Properties predicted by machine learning for known or invented materials:

With ML-r2SCAN+rVV10, we obtain for Cl₂H₁₂O₈P₁₄ [P1̄] a hole mass of 3.3 m_e.

With ML-r²SCAN, we obtain for Cu₂CdW₂O₈·2H₂O [P1̄] a hole mass of 10.7 m_e.

Calculations on BaNd₂NiO₅ [I4/mcm] with ML-r²SCAN yield a hole mass of 3.3 m_e.

With ML-r2SCAN+rVV10, we obtain for C₆H₈Ag₅N₃O₁₁W₂ [C2/m] a hole mass of 3.21 m_e.

Calculations on Cs6PrClF8 [P21] with ML-r2SCAN+rVV10 yield a hole mass of 8.2 m_e.

Calculations on La₂O₆Sr [P3̄1m] with ML-r²SCAN yield a hole mass of 3.3 m_e.

Calculations on Cl₈MgMn₃ [R3̄m] with ML-r2SCAN+U yield a hole mass of 4.0 m_e.

Calculations on Br₂GeI₂ [F4̄3m] with ML-r2SCAN+rVV10 yield a hole mass of 2.02 m_e.

Calculations on CeS₄Tl [P1̄] with ML-r2SCAN+rVV10 yield a hole mass of 3.5 m_e.

Calculations on C₅H₅OGe₃ [P1̄] with ML-r2SCAN+rVV10 yield a hole mass of 3.03 m_e.

With ML-r²SCAN, we obtain for CsAsO(OH)4 [P-1] a hole mass of 22.3 m_e.

With ML-r2SCAN+rVV10, we obtain for As₂SnSr [C2/c] a hole mass of 0.87 m_e.

With ML-r²SCAN, we obtain for GaGd₇Mo₁₂O₄₈ [Cm] a hole mass of 22.7 m_e.

Calculations on Sr3AsBrCl2 [P4/mmm] with ML-r2SCAN+rVV10 yield a hole mass of 0.56 m_e.

Calculations on LuNbO₃ [P1] with ML-r²SCAN yield a hole mass of 1.41 m_e.

With ML-r2SCAN+rVV10, we obtain for Ag₃K₂RbSb₂ [R3̄m] a hole mass of 0.67 m_e.